Neither calculated nor measured, every value below is a machine-learned model's estimate of what the named method would find. Some random noise has been added.

With estimated hybrid DFT (HSE06), the binding energy of the complex (energy cost of separating the pair) for neutral defects for Mo_i-Sr_Si in Si-I is about 2.5 eV.
If estimated hybrid DFT (HSE06) is used for a close nitrogen Frenkel pair (V_N–N_i) in h-BN, the resulting binding energy E_b for neutral pair from neutral constituents (positive means attraction) is 9.58 eV.
The dopant segregation energy obtained with estimated DFT (r2SCAN) for the YIn₃/Si(110) heterointerface hosting the C-on-Si substitution (remark: an idealized interface) is about -0.71 eV.
Applied to interstitial B next to interstitial Zn in zinc-blende SiGe (F-43m, an ordered alloy), estimated hybrid DFT (HSE06) gives the binding energy of the complex for neutral defects (energy cost of separating the pair) as 1.7 eV.
In this work, the relaxed adhesion energy (work per area to split the interface, minimized over which surface keeps the impurity) for the Cu(111)/CaO(001) boundary decorated with O at a coverage of 1/4 ML (remark: not checked against measurements) at the estimated DFT (r2SCAN) level is 0.89 J m-2.
In the estimated DFT (r2SCAN) description of substitutional Bi on the Si site placed at the HfN (rock salt)-on-SiGe(110) interface (remark: an idealized interface), the dopant segregation energy (positive if the dopant prefers the semiconductor interior to every interface site) is -1.77 eV.
The entry for the (Auᵢ + Nb_Si) complex in Si-I records the estimated hybrid DFT (HSE06) E_bind (neutral pair from neutral constituents, positive means attraction) as about 3.6 eV.
We consider the Fe_i–Pd_i complex in zinc-blende Si0.5Ge0.5 (ordered alloy structure), for which the estimated hybrid DFT (HSE06) binding energy (neutral pair from neutral constituents, > 0 is attractive) is 1.4 eV.
Turning to a pair made of a Cr interstitial and a Ni interstitial in zincblende Si₀.₅Ge₀.₅ (F-43m, an ordered alloy), the estimated hybrid DFT (HSE06) association energy (neutral pair from neutral constituents, energy cost of separating the pair) amounts to 0.75 eV.
When a pair made of sodium incorporated on the zinc sublattice and titanium at an interstitial site (Na_Zn–Ti_i) in zinc-blende ZnS (F-43m, cubic) is treated with estimated hybrid DFT (HSE06), the association energy (> 0 is attractive) for neutral pair from neutral constituents is about 4.16 eV.
For the relaxed separation energy per unit area of the interface between Al(111) and B-terminated TaB₂(0001) containing C impurities at 1.7e14 cm⁻² (remark: not checked against measurements), estimated DFT (r2SCAN) yields 1.79 J m-2.
Using estimated DFT (r2SCAN), we find that the interface segregation energy for Zr₂Ag (relaxed from COD 1509570) on Si(001) with Ta at an interstitial site at the interface (remark: an idealized interface) is -2.7 eV.
The predicted pairing energy for neutral pair from neutral constituents (positive if bound) for the phosphorus–yttrium complex (P_Se–Y_Zn) in ZnSe, using estimated hybrid DFT (HSE06), is about 2.6 eV.
Note that the estimated DFT (r2SCAN) dopant segregation energy for a single N interstitial at the boundary between SiGe(001) and a film of Ti₂Pd (remark: an idealized interface) is -2.2 eV.
